At the ML-HSE06 level, Y₂Hf₁₂Zr₈Sc₃P₂₅ (R-3m) shows a predicted band gap E_g of 0.00 eV.